Estimated by a model fitted to DFT

According to surrogate HSE06, the Cu_Hf-In_Hf pair in monoclinic HfO2 in P21/c (remark: shallow levels aren't counted) has a transition level above valence band (-1/-2) of 1.42 eV.
According to ML-HSE06, the nearest-neighbour configuration of one Zn atom in place of a host Al atom and In occupying one Al site in alpha-Al2O3 in R-3c has a binding energy (positive if they attract) (In_Al(0) + Zn_Al(-1) → In_Al–Zn_Al(-1)) of 0.05 eV.
At the ML-predicted r2SCAN level, the +6 state of W_i in ZrO2 in P42/nmc (tetragonal) shows a rate-limiting migration barrier of 2.85 eV.
According to ML-estimated HSE, a pair made of a lithium interstitial defect and vanadium on the carbon site in 3C-SiC has a binding energy (positive if they attract) (vanadium_C(+1) + Li_i(+1) → vanadium_C–Li_i(+2)) of 0.03 eV.